Estimates for ideal, clean interfaces

HfC(100)/InGaSb2(100) [zincblende (110)] interface; surrogate r2SCAN+rVV10 (remark: this method failed a lab check: work of separation); ideal work of separation (W_sep) 0.96 J/m2
I-42d CuAlSe2(101) on P63/mmc AgAlO2(10-10); surrogate r2SCAN+rVV10; ideal work of separation (W_sep) 1.05 J/m2
Pd(111) on Ni2Si(100) (Co2Si structure); surrogate r2SCAN+rVV10 (remark: this method has passed no lab check, and failed one on pairs that react); separation work 3.97 J/m2
Mo5Si3(100)/Ti9Se2(010) interface; surrogate r2SCAN+rVV10; ideal work of separation (W_sep) 3.17 J/m2